Output of a DFT surrogate for known or invented materials (not simulated directly)

At the ML-r²SCAN level, tetragonal HfPd₆Zn (space group P4/mmm, tetragonal) shows a P-wave velocity VP of 4.59 km/s.
At the ML-r²SCAN level, C₂Hf₃Sn MAX phase shows a P-wave velocity VP of 5.25 km/s.
At the ML-r²SCAN level, orthorhombic Bi₅Ca₃Pd₆ (space group Pmmn, orthorhombic) shows a P-wave velocity VP of 3.34 km/s.
According to ML-r²SCAN, monoclinic Ag₂AsO₁₁Ti₅ (space group C2/m, monoclinic) has a P-wave velocity VP of 5.97 km/s.
According to ML-r²SCAN, tetragonal Be₂O₇PbSm₂ (space group P-42₁m, tetragonal) has a P-wave velocity VP of 5.83 km/s.
According to ML-r²SCAN, hexagonal P₃SeTe₄Y₈ (space group P6/mmm, hexagonal) has a P-wave velocity VP of 5.07 km/s.
According to ML-r²SCAN+U, monoclinic nickel rhodite (space group Cm, monoclinic) has a P-wave velocity VP of 6.11 km/s.
At the ML-r²SCAN+U level, Sr4Ir3O7(BO3) (space group Cmcm) shows a P-wave velocity VP of 5.23 km/s.
At the ML-r²SCAN+rVV10 level, triclinic Cu₂SnTaTe₅ (space group P1, triclinic) shows a P-wave velocity VP of 2.90 km/s.
At the ML-r²SCAN level, orthorhombic Bi₈In₇KTe₁₆ (space group Aem2, orthorhombic) shows a P-wave velocity VP of 2.72 km/s.
At the ML-r²SCAN level, orthorhombic Cu₅DyPtSi₅Y (space group Cmmm, orthorhombic) shows a P-wave velocity VP of 5.48 km/s.
At the ML-r²SCAN level, tetragonal GaInRh₄Zn₂ (space group P4/mmm, tetragonal) shows a P-wave velocity VP of 5.38 km/s.
At the ML-r²SCAN level, cubic Co₃MnS₄ (space group P-43m, cubic) shows a P-wave velocity VP of 4.41 km/s.
According to ML-r²SCAN, orthorhombic Ga₆Pd₄Sc₅ (space group Immm, orthorhombic) has a P-wave velocity VP of 5.05 km/s.
According to ML-r²SCAN, trigonal Ag₄Ir₄La₃Pd₄Sr₃ (space group P31m, trigonal) has a P-wave velocity VP of 3.59 km/s.
At the ML-r²SCAN level, trigonal O₅S₂Se₃Sr₅Zn₅ (space group P3m1, trigonal) shows a P-wave velocity VP of 4.89 km/s.
According to ML-r²SCAN, Co3Cu4 (space group I4/mmm) has a P-wave velocity VP of 5.46 km/s.
According to ML-r²SCAN, orthorhombic In₃Ir₂TiZr₂ (space group Amm2, orthorhombic) has a P-wave velocity VP of 4.65 km/s.
At the ML-r²SCAN level, rhombohedral Ba₃Ca₂Mo₂P₆ (space group R-3m, rhombohedral) shows a P-wave velocity VP of 4.39 km/s.
At the ML-r²SCAN level, Zr2PbB2 (space group P-6m2) shows a P-wave velocity VP of 5.63 km/s.
At the ML-r²SCAN+rVV10 level, OsI4 (space group Pbca) shows a P-wave velocity VP of 2.10 km/s.
According to ML-r²SCAN, trigonal AgCr₃Ni₈Se₁₂ (space group P-3m1, trigonal) has a P-wave velocity VP of 4.08 km/s.
According to ML-r²SCAN+U, monoclinic FeInO₆Sr₃ (space group C2/c, monoclinic) has a P-wave velocity VP of 5.92 km/s.
According to ML-r²SCAN, W3GaC (space group Pm-3m) has a P-wave velocity VP of 5.38 km/s.
At the ML-r²SCAN+rVV10 level, monoclinic O₃Tl₂Zr (space group P2₁/c, monoclinic) shows a P-wave velocity VP of 2.95 km/s.
According to ML-r²SCAN, rhombohedral CaInNi₅ (space group R-3m, rhombohedral) has a P-wave velocity VP of 5.22 km/s.
According to ML-r²SCAN, cubic Dy₄LiRh (space group F-43m, cubic) has a P-wave velocity VP of 3.16 km/s.
At the ML-r²SCAN level, cubic CuNiPd₆ (space group Fm-3m, cubic) shows a P-wave velocity VP of 4.77 km/s.
According to ML-r²SCAN, hexagonal Ni₃Pt₂Y (space group P6/mmm, hexagonal) has a P-wave velocity VP of 4.82 km/s.
According to ML-r²SCAN, Lu4Te5 (space group P63/mmc) has a P-wave velocity VP of 3.25 km/s.
According to ML-r²SCAN+U, La3GdAg4O8 (space group P21) has a P-wave velocity VP of 4.27 km/s.
According to ML-r²SCAN, orthorhombic Co₆GeMn₅ (space group Cmmm, orthorhombic) has a P-wave velocity VP of 6.60 km/s.